Rough figures, taken from calculations and perturbed at random

A complex of zirconium-site silicon and a fluorine interstitial (Si_Zr–F_i) in monoclinic ZrO2 was studied in approximate HSE06 (remark: Si_Zr–F_i(+1) can rearrange into a lower defect; Si_Zr–F_i can rearrange into a lower defect; the host may rearrange around Si_Zr–F_i(+1); the host may rearrange around F_i(0); F_i can rearrange into a lower defect), where its binding energy (positive if they attract) (Si_Zr(+1) + F_i(0) → Si_Zr–F_i(+1)) equals 0.44 eV.

A vacancy on the oxygen sublattice (V_O) in θ-Al2O3 was studied in approximate HSE06, where its transition level above valence band (+2/0) equals 3.07 eV.

A complex of arsenic-site oxygen and a vacancy on the arsenic sublattice (O_As–V_As) in AlAs was studied in approximate HSE06 (remark: the host may rearrange around O_As–v_As(+1); O_As–v_As can rearrange into a lower defect), where its binding energy (positive if they attract) (O_As(+1) + v_As(0) → O_As–v_As(+1)) equals 0.98 eV.

A complex of indium-site beryllium and a phosphorus antisite on the indium site (Be_In–P_In) in InP was studied in approximate HSE06, where its transition level above valence band (0/-1) equals 1.69 eV.

Ta migration by the interstitial mechanism in Y3Al5O12 (Ia-3d) (garnet, charge +5) was studied in approximate HSE06 (remark: In r2SCAN a form with the displaced host atom further from the guest, or the host further rearranged, lies up to 0.5 eV below the lowest compact form), where its migration barrier (in all three dimensions) equals 1.95 eV.

A complex of oxygen-site chlorine and gallium-site titanium (Cl_O–Ti_Ga) in β-Ga2O3 (C2/m) was studied in approximate HSE06, where its binding energy (positive if they attract) (Fermi level at mid-gap) equals -0.9 eV.

A complex of arsenic-site sulfur and arsenic-site tellurium (S_As–Te_As) in GaAs was studied in approximate HSE06 (remark: the host may rearrange around S_As–Te_As(0)), where its binding energy (positive if they attract) (S_As(+1) + Te_As(+1) + 2 e⁻ → S_As–Te_As(0)) equals 0.18 eV.

Oxygen-site nitrogen (N_O) in tetragonal rutile SnO2 was studied in approximate HSE06 (remark: N_O(+5) can rearrange into a lower defect; N_O(+5) may not be converged; N_O(+4) may not be converged; the host may rearrange around N_O(+4); the host may rearrange around N_O(+5)), where its transition level above valence band (+5/+4) equals 0.09 eV.

A complex of tin-site gallium and tin-site potassium (Ga_Sn–K_Sn) in alpha-SnO was studied in approximate HSE06, where its binding energy (positive if they attract) (Fermi level at the conduction band's bottom) equals -0.1 eV.

Within approximate HSE06, a complex of an arsenic substitutional and a nickel interstitial (As_Si–Ni_i) in Si (remark: As_Si–Ni_i(0) is lower with its parts further apart) is found to have a binding energy (positive if they attract) (between neutral defects) of 0.08 eV.

A complex of nitrogen-site fluorine and gallium-site tin (F_N–Sn_Ga) in GaN was studied in approximate HSE06, where its binding energy (positive if they attract) (between neutral defects) equals 0.86 eV.

Within approximate r2SCAN, vacancy-assisted diffusion of substitutional hafnium on titanium sites in TiO2 (I4_1/amd) (anatase, charge state -4) (remark: The r2SCAN search in 216 sites also met a path whose top is at only about 2.3 eV) is found to have a migration barrier (within the (1 0 -1) plane) of 2.68 eV.

Within approximate HSE06, Br migration by the interstitial mechanism in In2O3 (Ia-3) (bixbyite, charge +1) is found to have a migration barrier (in all three dimensions) of 0.93 eV.

A complex of a vacancy on the oxygen sublattice and a hydrogen interstitial (V_O–H_i) in zircon (ZrSiO4) was studied in approximate HSE06 (remark: the atom fills the vacancy), where its transition level below conduction band (+1/-1) equals 1.55 eV.

Within approximate HSE06, a complex of hafnium-site barium and hafnium-site silicon (Ba_Hf–Si_Hf) in baddeleyite-type HfO2 (remark: the host may rearrange around Ba_Hf–Si_Hf(+1); a lower state of Ba_Hf–Si_Hf(+1) may be missing; the host may rearrange around Ba_Hf(+1); a lower state of Ba_Hf(+1) may be missing) is found to have a binding energy (positive if they attract) (Ba_Hf(+1) + Si_Hf(0) → Ba_Hf–Si_Hf(+1)) of 2.18 eV.

Within approximate HSE06, a complex of silicon-site phosphorus and silicon-site titanium (P_Si–Ti_Si) in β-Si3N4 (remark: some electrons of P_Si–Ti_Si(-3) may be the host's own) is found to have a transition level above valence band (-2/-3) of 5.47 eV.